Estimates, from a fitted model

# ML-estimated hardness [GPa]; ML-estimated Debye characteristic temperature [K]; ML-estimated total thermal conductivity [W/(m K)]; ML-estimated shear modulus [GPa]
As2Ca7, 1.4, 262, 7.3, 16.2
NbTiLa, 2.2, 190, 6.9, 21.6
EuCeCuSe$_3$, 2.0, 216, 1.21, 26.6
GeS$_2$O$_6$, 3.8, 318, 4.76, 18.6
TiScNb, 2.3, 290, 15.6, 32.9
NiPRh, 3.5, 399, 21.8, 79
AgGaSnSe4, 2.4, 193, 0.85, 17.2
Ti$_{0.9}$Nb$_{0.1}$C, 31, 895, 35.3, 196
GaBSc, 7.0, 538, 35.1, 89
Ta$_{0.97}$Ti$_{0.03}$N$_{0.927}$, 26, 454, 43.9, 190
Rb$_3$Sn$_5$Cl$_3$F$_{10}$, 1.0, 186, 0.69, 11.3
Ti$_{0.4}$Ta$_{0.6}$C, 31, 675, 41.0, 226
Si$_{12}$Ir$_{19}$, 14, 327, 35.9, 107
SrMgSb2Pd2, 3.3, 249, 27.1, 30.0
GeRh3, 5.0, 343, 12.2, 83
Ta$_{0.95}$Ti$_{0.05}$C, 24, 603, 44.1, 221
HoHfNb, 1.9, 198, 13.9, 32.7
Sc$_{0.75}$Zr$_{0.25}$C$_{0.93}$, 16, 698, 16.4, 115
SPTe, 1.1, 161, 2.18, 9.0
In$_4$Sb$_9$, 1.9, 182, 3.63, 19.5
cubic Ta$_{0.98}$Re$_{0.02}$ (Im-3m), 1.5, 257, 48.8, 72
hexagonal Mn$_2$P$_3$ (P6$_3$/mmc), 10, 566, 7.3, 94
Ta0.55V0.45C, 33, 679, 26.2, 215
Au$_{0.3}$Ni$_{0.7}$, 2.3, 295, 63, 58
Rb$_{1.39}$K$_{0.61}$NiO$_2$, 2.1, 221, 1.79, 12.1
Ca0.931Mg0.5152Al0.008Ag1.5457, 1.8, 218, 69, 18.1
Cr$_{19}$Fe$_{19}$Co$_{19}$Cu$_9$Pd$_{34}$, 2.8, 342, 22.2, 68
Zr5FeIn3, 6.1, 289, 8.7, 57
CdBr$_2$O$_6$, 2.0, 228, 1.68, 14.7
MgSiAg$_2$S$_4$, 2.2, 257, 0.52, 17.9
orthorhombic LaCu$_2$S$_4$Ge (Pnma), 3.6, 316, 1.02, 31.9
Ce$_{0.9}$Pr$_{0.1}$B$_{6.2}$, 30, 677, 42.4, 117